The numbers that follow are not calculations or measurements: all are machine-learned estimates of what the specified method would give. Some random noise has been added.

For an interstitial Ru atom at the Sb/Si(001) interface (remark: an idealized interface), ML-estimated r2SCAN gives the segregation energy as -0.9 eV.
Checked the ML-estimated r2SCAN interfacial dopant segregation energy for the H interstitial at the interface of Si(110) with an overlayer of Au (remark: an idealized interface) and got about -1.07 eV.
We consider a substitutional B atom at the interface of SiGe(001) with an overlayer of Pt (remark: an idealized interface), for which the ML-estimated r2SCAN segregation energy (energy change on moving the dopant from inside the semiconductor to its most stable interface site) is 0.1 eV.
The ML-estimated r2SCAN solute segregation energy (energy with the dopant at its preferred interface site less that with it in the semiconductor) for an interstitial Hf atom at the plane of contact between Ru and SiGe(110) (remark: an idealized interface) is -4.1 eV.
The ML-estimated r2SCAN prediction for the dopant segregation energy of the Rh3Se8/Si(001) heterointerface hosting one C atom in an interstitial position (remark: an idealized interface) is -1.78 eV.
We report the ML-estimated r2SCAN solute segregation energy (energy with the dopant at its preferred interface site less that with it in the semiconductor) for an interstitial F atom at the boundary between Si(111) and a film of Gd5Si3 (relaxed from COD 1533596) (remark: an idealized interface) as -3.78 eV.
The ML-estimated r2SCAN functional places the interfacial dopant segregation energy for an extra Zn atom between lattice sites at the interface between LaGe (relaxed from COD 7222537) and Si(110) (remark: an idealized interface) at about -2.8 eV.
